# Approximate values from a learned model for materials that may not exist (not calculations)

Calculations on the crystalline MoBeC2/HfSiO4 interface, with 7 interfacial O atoms per nm² with ML-r²SCAN (remark: a learned potential made the glass) yield an ideal work of separation with unrelaxed surfaces of 1.8 J/m^2. Calculations on AlRh on amorphous HfO2 with 2 O/nm² between them with ML-r²SCAN (remark: a learned potential made the glass) yield an ideal work of separation with unrelaxed surfaces of 3.1 J/m^2. Calculations on Pb3Ir on amorphous HfSiO4 with ML-r²SCAN (remark: a learned potential made the glass) yield an ideal work of separation with unrelaxed surfaces of 0.2 J/m^2. Calculations on the VTa/HfO2 interface with ML-r²SCAN (remark: a learned potential made the glass) yield an ideal work of separation with unrelaxed surfaces of 3.6 J/m^2. Calculations on the Ni3Fe/ZrO2 interface, with 4.5 interfacial O atoms per nm² with ML-r²SCAN (remark: a learned potential made the glass) yield an ideal work of separation with unrelaxed surfaces of 2.7 J/m^2. With ML-r²SCAN, we obtain for the Cu3Ta/Al2O3 interface, with 7 interfacial O atoms per nm² (remark: a learned potential made the glass) an ideal work of separation with unrelaxed surfaces of 2.5 J/m^2. Calculations on largely disordered Tl on amorphous HfO2 with ML-r²SCAN (remark: a learned potential made the glass) yield an ideal work of separation with unrelaxed surfaces of 0.3 J/m^2. Calculations on the largely disordered CaCr/ZrO2 interface with ML-r²SCAN (remark: a learned potential made the glass) yield an ideal work of separation with unrelaxed surfaces of 3.9 J/m^2. Calculations on Mg3Ti on amorphous Al2O3 with ML-r²SCAN (remark: a learned potential made the glass) yield an ideal work of separation with unrelaxed surfaces of 1.7 J/m^2. Calculations on the crystalline Ti3ScN4/Al2O3 interface, with 4.5 interfacial O atoms per nm² with ML-r²SCAN (remark: a learned potential made the glass) yield an ideal work of separation with unrelaxed surfaces of 4.1 J/m^2. With ML-r²SCAN, we obtain for the BePd/Al2O3 interface (remark: a learned potential made the glass) an ideal work of separation with unrelaxed surfaces of 1.8 J/m^2. With ML-r²SCAN, we obtain for the largely disordered Ta3Ru/HfO2 interface, with 2 interfacial O atoms per nm² (remark: a learned potential made the glass) an ideal work of separation with unrelaxed surfaces of 3.5 J/m^2. With ML-r²SCAN, we obtain for the AlNb/Al2O3 interface, with 2 interfacial O atoms per nm² (remark: a learned potential made the glass) an ideal work of separation with unrelaxed surfaces of 2.1 J/m^2. With ML-r²SCAN, we obtain for Pd3Al on amorphous SiO2 (remark: a learned potential made the glass) an ideal work of separation with unrelaxed surfaces of 0.4 J/m^2. With ML-r²SCAN, we obtain for the crystalline W3MoC4/HfO2 interface (remark: a learned potential made the glass) an ideal work of separation with unrelaxed surfaces of 1.6 J/m^2. Calculations on the NbW/HfO2 interface with ML-r²SCAN (remark: a learned potential made the glass) yield an ideal work of separation with unrelaxed surfaces of 3.1 J/m^2. Calculations on the Re3Sr/HfO2 interface, with 2 interfacial O atoms per nm² with ML-r²SCAN (remark: a learned potential made the glass) yield an ideal work of separation with unrelaxed surfaces of 2.6 J/m^2. Calculations on the largely disordered AgTi/HfO2 interface with ML-r²SCAN (remark: a learned potential made the glass) yield an ideal work of separation with unrelaxed surfaces of 2.9 J/m^2. Calculations on the crystalline Ti3TaN4/Al2O3 interface, with 4.5 interfacial O atoms per nm² with ML-r²SCAN (remark: a learned potential made the glass) yield an ideal work of separation with unrelaxed surfaces of 3.9 J/m^2. With ML-r²SCAN, we obtain for Zn3Pd on amorphous ZrO2 (remark: a learned potential made the glass) an ideal work of separation with unrelaxed surfaces of 0.9 J/m^2. Calculations on the NbHf/SiO2 interface with ML-r²SCAN (remark: a learned potential made the glass) yield an ideal work of separation with unrelaxed surfaces of 3.0 J/m^2. Calculations on the Ag3Ni/SiO2 interface with ML-r²SCAN (remark: a learned potential made the glass) yield an ideal work of separation with unrelaxed surfaces of 0.2 J/m^2. Calculations on crystalline AlW on amorphous SiO2 with ML-r²SCAN (remark: a learned potential made the glass) yield an ideal work of separation with unrelaxed surfaces of 1.4 J/m^2. With ML-r²SCAN, we obtain for the crystalline Hf3Cr/ZrO2 interface (remark: a learned potential made the glass) an ideal work of separation with unrelaxed surfaces of 4.6 J/m^2. Calculations on ZnIr on amorphous HfO2 with ML-r²SCAN (remark: a learned potential made the glass) yield an ideal work of separation with unrelaxed surfaces of 1.5 J/m^2. With ML-r²SCAN, we obtain for the TaSi3/ZrO2 interface, with 4.5 interfacial O atoms per nm² (remark: a learned potential made the glass) an ideal work of separation with unrelaxed surfaces of 3.1 J/m^2. With ML-r²SCAN, we obtain for the Pt3Mo/SiO2 interface (remark: a learned potential made the glass) an ideal work of separation with unrelaxed surfaces of 0.6 J/m^2. With ML-r²SCAN, we obtain for the TiTl/HfO2 interface (remark: a learned potential made the glass) an ideal work of separation with unrelaxed surfaces of 1.5 J/m^2. With ML-r²SCAN, we obtain for the ZnSi/ZrO2 interface (remark: a learned potential made the glass) an ideal work of separation with unrelaxed surfaces of 1.4 J/m^2. Calculations on V3Zr on amorphous Al2O3 with ML-r²SCAN (remark: a learned potential made the glass) yield an ideal work of separation with unrelaxed surfaces of 3.4 J/m^2. With ML-r²SCAN, we obtain for the crystalline Mo3AlN4/HfO2 interface (remark: a learned potential made the glass) an ideal work of separation with unrelaxed surfaces of 2.4 J/m^2. With ML-r²SCAN, we obtain for the Ba3Pt/ZrO2 interface (remark: a learned potential made the glass) an ideal work of separation with unrelaxed surfaces of 2.5 J/m^2.